Output of a DFT surrogate:

With ML-PBEsol, we obtain for the (110) surface of Al2B (C2/m, #12) a work function of 4.15 eV.